# Machine-learning estimates for known or invented materials (not calculations)

According to ML-HSE06+D3, Hg2 O1 S1 Se1 Zn1 in P1 has a predicted least direct gap of 1.10 eV.
At the ML-r2SCAN+rVV10 level, C<sub>10</sub>H<sub>12</sub>Se<sub>3</sub> in C2/m shows a predicted least direct gap of 2.25 eV.
At the ML-r2SCAN+rVV10 level, Br10 Cl4 Cs3 Li3 Mg4 in P2<sub>1</sub> shows a predicted least direct gap of 4.94 eV.
According to ML-r2SCAN+D4, Ge1 Se1 in Pnma has a predicted least direct gap of 1.18 eV.
According to ML-r2SCANh, In2 O16 Sb7 Sc1 in R3 has a predicted least direct gap of 3.73 eV.
According to ML-HSE06, CsNbO3 in P21/c has a predicted least direct gap of 5.19 eV.
According to ML-r2SCAN, KTlRuF6 in I-4m2 has a predicted least direct gap of 0.77 eV.
At the ML-r2SCAN+rVV10 level, C8H18O12U in P-1 shows a predicted least direct gap of 2.69 eV.
At the ML-HSE06 level, Cl7 Te1 V3 in P3m1 shows a predicted least direct gap of 2.13 eV.
At the ML-HSE06 level, Au1 Ca1 Cs1 H6 in P1 shows a predicted least direct gap of 3.53 eV.
According to ML-r2SCAN0, Ca2 Ge3 O8 in C2/m has a predicted least direct gap of 6.61 eV.
According to ML-HSE06, Er3 I1 O4 in P4/mmm (remark: 4f levels left out) has a predicted least direct gap of 4.13 eV.
At the ML-r2SCAN level, LiNi(CO3)2 in P-1 shows a predicted least direct gap of 0.54 eV.
At the ML-HSE06 level, Al4 C4 Ge1 in Pnnm shows a predicted least direct gap of 2.09 eV.
According to ML-HSE06+D3, As1 Ge6 I5 Te5 in Pnma has a predicted least direct gap of 1.57 eV.
At the ML-r2SCAN+rVV10 level, Rb2AsO2 in Fmmm shows a predicted least direct gap of 1.23 eV.